Values estimated by a neural network for known or invented materials (not simulated directly)

* ZrSiO4 (I41/a), Mn on Zr's site, in the growth that favours it most: ML-r2SCAN with HSE06 band edges (remark: further charges may be stable) defect formation energy at mid-gap 1.26 eV
* Sr₃Ag₈WS₁₀ (P1̄), interstitial B atom: an ML model of the study of a defect (r2SCAN+rVV10, against HSE06's band edges) (remark: further charges may be stable) defect formation energy E_f (EF at midgap, most favorable chemical potentials) 2.05 eV
* MgSeO3 (Pnma), Al on Mg's site, in the growth that favours it most: ML-r2SCAN with HSE06 band edges (remark: further charges may be stable) defect formation energy at mid-gap 1.88 eV
* CdSbP (C2), Sn replacing P, at the defect's most favorable μ limit: ML-r2SCAN+rVV10 with HSE06 band edges (remark: further charges may be stable) defect formation energy at mid-gap 1.13 eV
* BiSb₇Te₁₂ (C2/m), interstitial Li atom, at the defect's most favorable μ limit: ML-r2SCAN+rVV10 with HSE06 band edges (remark: further charges may be stable) defect formation energy at mid-gap 0.65 eV
* Be4Te3Se (P-4m2), H on Te's site, in the growth that favours it most: ML-r2SCAN with HSE06 band edges (remark: further charges may be stable) defect formation energy at mid-gap 2.06 eV
* Ag₃Sn₂Si₃P₆ (I4̄3m), Pd replacing Ag: an ML model of the study of a defect (r2SCAN+rVV10, against HSE06's band edges) (remark: further charges may be stable) defect formation energy E_f (EF at midgap, most favorable chemical potentials) 0.31 eV
* Al4GeO8 (C2/m), interstitial Li: an ML model of the study of a defect (r2SCAN, against HSE06's band edges, with one trapped carrier's self-interaction removed) (remark: further charges may be stable) defect formation energy E_f (EF at midgap, most favorable chemical potentials) 0.29 eV
* WSb₂O₆ (Pc), vacant O site, at the defect's most favorable μ limit: ML-r2SCAN with HSE06 band edges (remark: further charges may be stable) defect formation energy at mid-gap -0.15 eV
* AgYSe₂ (R3̄m), Ag antisite on the Y site, at the defect's most favorable μ limit: ML-r2SCAN with HSE06 band edges (remark: further charges may be stable) defect formation energy at mid-gap 0.00 eV
* ZnBe₄Se₅ (I4̄), Pd replacing Be: an ML model of the study of a defect (r2SCAN+rVV10, against HSE06's band edges, with one trapped carrier's self-interaction removed) (remark: further charges may be stable) defect formation energy E_f (EF at midgap, most favorable chemical potentials) 1.41 eV
* Al₂GeS₄ (C2/m), vacant Al site, at the defect's most favorable μ limit: ML-r2SCAN with HSE06 band edges (remark: further charges may be stable) defect formation energy at mid-gap -0.33 eV
* Y3ScS6 (Ia-3), Mg on Y's site: an ML model of the study of a defect (r2SCAN, against HSE06's band edges) (remark: further charges may be stable) defect formation energy E_f (EF at midgap, most favorable chemical potentials) 0.67 eV
* HgGaGeI (Pmma), interstitial B atom: an ML model of the study of a defect (r2SCAN+rVV10, against HSE06's band edges) (remark: further charges may be stable) defect formation energy E_f (EF at midgap, most favorable chemical potentials) 3.15 eV
* ordered GaSb₀.₇₅P₀.₂₅ (I4̄2m), P antisite on the Sb site, at the defect's most favorable μ limit: ML-r2SCAN+rVV10 with HSE06 band edges (remark: further charges may be stable) defect formation energy at mid-gap 0.06 eV
* La₃TaO₇ (Cmmm), interstitial O, at the defect's most favorable μ limit: ML-r2SCAN+rVV10 with HSE06 band edges (remark: further charges may be stable) defect formation energy at mid-gap 0.04 eV
* Lu₃Ga₅O₁₂ garnet, Mg replacing Ga, at the defect's most favorable μ limit: ML-r2SCAN with HSE06 band edges (remark: further charges may be stable) defect formation energy at mid-gap 0.14 eV
* Ca3Al2As4 (C2/c), Na on Ca's site, in the growth that favours it most: ML-r2SCAN with HSE06 band edges (remark: further charges may be stable) defect formation energy at mid-gap -0.36 eV
* Zn₃BeTe₄ (P4̄3m), Zn antisite on the Te site, at the defect's most favorable μ limit: ML-r2SCAN+rVV10 with HSE06 band edges (remark: further charges may be stable) defect formation energy at mid-gap 3.00 eV
* Lu₂CdS₄ thiospinel, interstitial F atom: an ML model of the study of a defect (r2SCAN+rVV10, against HSE06's band edges) (remark: further charges may be stable) defect formation energy E_f (EF at midgap, most favorable chemical potentials) 1.31 eV
* Lu₆Sc₄Ti₅O₂₅ (P1̄), interstitial H atom: an ML model of the study of a defect (r2SCAN, against HSE06's band edges) (remark: further charges may be stable) defect formation energy E_f (EF at midgap, most favorable chemical potentials) 0.24 eV
* CaMgZnP₂ (P2/m), N replacing P, at the defect's most favorable μ limit: ML-r2SCAN+rVV10 with HSE06 band edges (remark: further charges may be stable) defect formation energy at mid-gap 1.53 eV
* gallium arsenide (GaAs) (F4̄3m), C replacing As, at the defect's most favorable μ limit: ML-r2SCAN with HSE06 band edges (remark: further charges may be stable) defect formation energy at mid-gap 1.46 eV
* Y₃CuGeSe₇ (P6₃), Mg replacing Y, at the defect's most favorable μ limit: ML-r2SCAN with HSE06 band edges (remark: further charges may be stable) defect formation energy at mid-gap 0.76 eV
* platinum(II) sulfide (PtS) (P4₂/m), interstitial Br atom, at the defect's most favorable μ limit: ML-r2SCAN with HSE06 band edges (remark: further charges may be stable) defect formation energy at mid-gap 4.27 eV
* ordered Mg₀.₂₅Hg₀.₇₅Te (P4̄3m), F replacing Te, at the defect's most favorable μ limit: ML-r2SCAN+rVV10 with HSE06 band edges (remark: further charges may be stable) defect formation energy at mid-gap 1.84 eV
* antimony trisulfide (Sb₂S₃) (Pnma), Te replacing Sb, at the defect's most favorable μ limit: ML-r2SCAN+rVV10 with HSE06 band edges (remark: further charges may be stable) defect formation energy at mid-gap 0.39 eV
* K₂MgHfS₄ (P2/m), Mg antisite on the K site, at the defect's most favorable μ limit: ML-r2SCAN with HSE06 band edges (remark: further charges may be stable) defect formation energy at mid-gap -0.15 eV
* ordered Rb₀.₅K₂.₅As (P3m1), vacant Rb site, at the defect's most favorable μ limit: ML-r2SCAN+rVV10 with HSE06 band edges (remark: further charges may be stable) defect formation energy at mid-gap 0.46 eV
* strontium sulfide (SrS) (Fm3̄m), La replacing Sr, at the defect's most favorable μ limit: ML-r2SCAN with HSE06 band edges (remark: further charges may be stable) defect formation energy at mid-gap -1.10 eV
* TlCrGeSeS3 (R-3), Cr on Tl's site, in the growth that favours it most: ML-r2SCAN with HSE06 band edges (remark: further charges may be stable) defect formation energy at mid-gap 1.53 eV
* ZnAlSbTe (R3m), Pd replacing Zn, at the defect's most favorable μ limit: ML-r2SCAN+rVV10 with HSE06 band edges (remark: further charges may be stable) defect formation energy at mid-gap 1.61 eV